Estimates for ideal, clean interfaces

{"formula": "Fm-3m ThN(100) on P6222 NbGe2(0001)", "xc": "ML-predicted r²SCAN+rVV10", "work of separation [J m⁻²]": 2.42}
{"formula": "monoclinic ZrSe3 (001)/rhombohedral KPrO2 (10-14)", "xc": "ML-predicted r²SCAN+rVV10", "work of separation [J m⁻²]": 0.58}
{"formula": "hexagonal ZrNi3 (10-10)/cubic TaC (100)", "xc": "ML-predicted r²SCAN+rVV10", "work of separation [J m⁻²]": 3.21}
{"formula": "R-3m NaYS2(10-14) on Pnma SrZnO2(001)", "xc": "ML-predicted r²SCAN+rVV10", "work of separation [J m⁻²]": 1.13}
{"formula": "L10 NbIr (101)/orthorhombic Te2SO7 (010)", "xc": "ML-predicted r²SCAN+rVV10", "remark": "this method failed a lab check: work of separation", "work of separation [J m⁻²]": 0.91}
{"formula": "Im-3m K(110) on P63/m Nb3Te4(10-10)", "xc": "ML-predicted r²SCAN+rVV10", "work of separation [J m⁻²]": 0.79}
{"formula": "hexagonal BaAg5 (11-21)/orthorhombic Cu3Sn (001)", "xc": "ML-predicted r²SCAN+rVV10", "work of separation [J m⁻²]": 1.62}
{"formula": "hexagonal Sm (0001)/orthorhombic Cu3Sn (100)", "xc": "ML-predicted r²SCAN+rVV10", "work of separation [J m⁻²]": 2.58}
{"formula": "monoclinic Ga2Se3 (010)/rhombohedral ZnSnO3 (11-20)", "xc": "ML-predicted r²SCAN+rVV10", "work of separation [J m⁻²]": 0.85}
{"formula": "Fd-3m LaRh2(111) on P-3m1 CaI2(0001)", "xc": "ML-predicted r²SCAN+rVV10", "remark": "this method failed a lab check: work of separation", "work of separation [J m⁻²]": 0.52}
{"formula": "fcc Cu (110)/cubic Fe (111)", "xc": "ML-predicted r²SCAN+rVV10", "work of separation [J m⁻²]": 4.02}
{"formula": "cubic ZrRh3 (110)/cubic Yb (111)", "xc": "ML-predicted r²SCAN+rVV10", "work of separation [J m⁻²]": 3.35}
{"formula": "orthorhombic Mo2C (111)/trigonal TiSe2 (0001)", "xc": "ML-predicted r²SCAN+rVV10", "work of separation [J m⁻²]": 1.99}
{"formula": "D88 Ti5Si3 (0001)/hexagonal GaS (0001)", "xc": "ML-predicted r²SCAN+rVV10", "remark": "this method failed a lab check: work of separation", "work of separation [J m⁻²]": 1}
{"formula": "hexagonal Dy (10-10)/cubic NaCl (100)", "xc": "ML-predicted r²SCAN+rVV10", "remark": "this method failed a lab check: work of separation", "work of separation [J m⁻²]": 0.38}
{"formula": "P63/mmc Nb2AlC(0001) on Cmcm TlI(010)", "xc": "ML-predicted r²SCAN+rVV10", "remark": "this method failed a lab check: work of separation", "work of separation [J m⁻²]": 1.29}